# A fitted model's guesses for known or invented materials

formula & theory & remark & electron barrier [eV] \\
\hline
β′-TaRu (101) deposited on monoclinic Y₂Si₂O₇ (110) & ML-r2SCAN+rVV10 with HSE06 band edges & this method failed a lab check & 1.79 \\
P63/mmc Lu(0001) on P42/mnm MnO2(110) & ML-r2SCAN+rVV10 with HSE06 band edges & this method failed a lab check & 0.08 \\
tetragonal MoSi₂ (001) deposited on orthorhombic ZnGeN₂ (100) & ML-r2SCAN+rVV10 with HSE06 band edges & this method failed a lab check & 0.96 \\
hexagonal Cd (101̄0) deposited on pyroxene-type BiGaO₃ (100) & ML-r2SCAN+rVV10 with HSE06 band edges & this method failed a lab check & 0.37 \\